# Neural-network predictions for possibly hypothetical materials (not calculations)

[ML-r2SCAN meta-GGA] (110)-oriented Al1 Au2 Pd1 surface (Fm-3m): adsorption energy of Cl by r2SCAN = -1.2 eV
[ML-r2SCAN meta-GGA] (10-10)-oriented C1 S1 Sc2 surface (P63/mmc): adsorption energy of NH2 by r2SCAN = -0.7 eV
[ML-RPBE] (001)-oriented Ru1 Ta2 surface (P4/nmm): adsorption energy of C by RPBE = 1.3 eV
[ML-RPBE] BaNi2Al (Pc), (110) surface: adsorption energy of CO by RPBE = -1.8 eV